Surrogate-model predictions

hexagonal GaN, Ga on N's site next to Ta on Ga's site
functional: estimated HSE06
stabilization energy of the pair in Ga_N(+1) + Ta_Ga(+2) → Ga_N–Ta_Ga(+3): -0.26 eV

zinc-blende ZnS, Mg_Zn-Li_i complex
functional: estimated HSE06
neutral binding energy: 0.08 eV

zinc-blende CdTe, Br_Te-Te_i pair
functional: surrogate HSE06
binding energy (positive if they attract) (Br_Te(+1) + Te_i(0) + e⁻ → Br_Te–Te_i(0)): 0.42 eV

litharge-type SnO, Ge_Sn-Hf_Sn complex
functional: ML-HSE06
binding energy at E_F = the conduction band's bottom: 0.05 eV

4H-SiC [P63mc], complex of N occupying one C site and Fe at an interstitial site at nearest-neighbour separation
functional: estimated HSE06
binding energy evaluated at mid-gap: -0.35 eV

crystalline InGaZnO4, with Ga and Zn ordered in rows, Ga replacing a Zn atom next to a Mg_Ga substitution
functional: estimated HSE06
binding energy of the pair in charge state 0: 0.42 eV

InP (indium(III) phosphide), complex of a substitutional Ga impurity at the P site and a vanadium interstitial
functional: ML-HSE06
binding energy (positive if they attract) (Ga_P(-2) + vanadium_i(+1) → Ga_P–vanadium_i(-1)): 1.3 eV

monoclinic ZrO2, Be replacing a Zr atom paired with Hf substituting for Zr
functional: estimated HSE06
binding energy (positive if they attract) (Be_Zr(+1) + Hf_Zr(0) → Be_Zr–Hf_Zr(+1)): 0.07 eV

wurtzite AlN, Zr_Al-C_i pair
functional: ML-estimated HSE06
complex binding energy, Zr_Al(+1) + C_i(-2) → Zr_Al–C_i(-1): 2.47 eV

beta-Si3N4 [P63/m], one C atom in place of a host N atom with one Na atom in place of a host Si atom as its nearest neighbour
functional: estimated HSE06
binding energy for C_N(-1) + Na_Si(-3) → C_N–Na_Si(-4): -2.25 eV

bixbyite Y2O3, one Cl atom in an interstitial position paired with the Mn_i defect at nearest-neighbour distance
functional: ML-HSE06
binding energy for Cl_i(0) + Mn_i(+2) → Cl_i–Mn_i(+2): 0.63 eV

wurtzite ZnO [P63mc], S on O's site next to Zr on Zn's site
functional: ML-estimated HSE06
binding energy (positive if they attract) (Fermi level at the valence band's top): -0.39 eV

Si, vanadium in an interstitial position paired with Zn on a lattice site
functional: surrogate HSE
association energy (energy released on pairing) for Fermi energy at the conduction band edge: 1.27 eV

Cu2O [Pn-3m], complex of N in place of one O atom and the Cu vacancy
functional: ML-HSE06
binding energy (positive if they attract) (Fermi level at mid-gap): -0.04 eV

zinc-blende GaAs, C interstitial and Ni at an interstitial site side by side
functional: ML-HSE06
binding energy (positive if they attract) (Fermi level at mid-gap): 0.71 eV

monoclinic HfO2 [P21/c], fluorine substituting for oxygen beside arsenic on the hafnium site
functional: ML-estimated HSE06
binding energy associated with As_Hf(-1) + F_O(+1) → As_Hf–F_O(0): 0.53 eV

zinc-blende GaP, Cl on the P sublattice and Sc at a site normally held by Ga side by side
functional: ML-estimated HSE06
binding energy (positive if they attract) (Fermi level at mid-gap): 0.36 eV

SiGe, ordered as zinc blende (the real alloy is random), substitutional Ga on the Si site paired with substitutional As on the Ge site at nearest-neighbour distance
functional: surrogate HSE06
charge-conserving binding energy for As_Ge(+1) + Ga_Si(-1) → As_Ge–Ga_Si(0): 0.63 eV

sinoite (Si2N2O), complex of a Hf_Si substitution and a vacancy on the oxygen site
functional: surrogate HSE06
charge-conserving binding energy for Hf_Si(0) + v_O(0) → Hf_Si–v_O(0): 0.79 eV

sapphire (Al2O3), 1NN complex of the In_Al substitutional defect with C on the O sublattice
functional: ML-estimated HSE06
binding energy (attraction positive) for C_O(+6) + In_Al(0) → C_O–In_Al(+6): 0.11 eV

β-Ga2O3, Na_Ga-Cl_i complex
functional: ML-HSE06
E_B (neutral): 3 eV

alpha-quartz SiO2, P on Si's site next to Sc on Si's site
functional: ML-predicted HSE06
stabilization energy of the pair in P_Si(-1) + Sc_Si(-1) → P_Si–Sc_Si(-2): 0.17 eV

diamond-cubic Ge, complex of substitutional C on the Ge sublattice and Na on the Ge site
functional: ML-estimated HSE06
binding energy (positive if they attract) (C_Ge(0) + Na_Ge(-2) → C_Ge–Na_Ge(-2)): 1.03 eV

2H-WSe2, complex of Nb in place of one W atom and Si on the W site
functional: surrogate HSE06
pair binding energy (Nb_W(-1) + Si_W(0) → Nb_W–Si_W(-1)): 0 eV